# Properties predicted by machine learning (not simulated directly)

We ran ML-r2SCAN on a dilute W solute in Au (Fm-3m) and found that its solution energy referenced to the solute's elemental chemical potential is 2.44 eV.
When a dilute Te impurity in face-centered cubic palladium is calculated with ML-r2SCAN, the solution energy referenced to the solute's elemental chemical potential is -0.84 eV.